Properties predicted by machine learning for possibly hypothetical materials.

[ML-r2SCAN+U] Cr2 Mg1 P2 S10 [Fddd]: volume per atom = 21.6 Å³/atom
[ML-r2SCAN] LaCuGa3 [I4mm]: atomisation energy per atom including spin-orbit effects = 3.84 eV/atom
[ML-r2SCAN] Br1 H3 Sr2 [P-3m1], evaluated at temperature T = 300 K: median mean free path of heat-carrying phonons = 8.3 nm
[ML-r2SCAN+rVV10] Pd(111)/Ni2Si(210) interface (remark: this method failed a lab check): equilibrium contact angle = 4 degrees
[ML-r2SCAN] Al4 Cu4 Pt1 Y1 [P4/mmm]: Fermi-level density of states = 0.362 per eV per atom
[ML-r2SCAN with HSE06 band edges] As4 Mg1 [P41212], arsenic-site carbon, growth conditions giving the lowest defect formation energy (remark: further charges may be stable): defect formation energy of the 0 charge state for EF at the valence band edge = 3.02 eV
[ML-r2SCAN] Ca2 Ir3 Pd1 Si4 [P2/m]: Pugh's ratio B/G = 3.54
[ML-r2SCAN+rVV10] LiI(110)/BaSnO3(100): shortest interfacial contact distance = 1.99 Å